Machine-learning estimates, not calculations

baddeleyite-type HfO<sub>2</sub>, N<sub>i</sub>-Vac<sub>Hf</sub> associate; estimated HSE06 (remark: shallow levels aren't counted); transition level above valence band (+3/+1) 0.93 eV